Predictions of a model fitted to DFT for known or invented materials.

Calculations on Ta3SnC2 in P63/mmc with ML-r2SCAN yield an energy of formation of -0.45 eV/atom.
With ML-r²SCAN+rVV10, we obtain for a-SiNOH (atomic ratio Si:N:O:H = 32:23:7:38, ρ = 2.040 g/cm³) (remark: a learned potential made the glass) a Young's modulus of 59 GPa.